Formula & Space group & Method & Shear modulus [GPa] \\
\hline
Sn5Co3Sm2 & C2/c, no. 15 & ML-r²SCAN & 47.7 \\
C15H15BrN2O3 & P-1 & ML-r²SCAN+rVV10 & 5.5 \\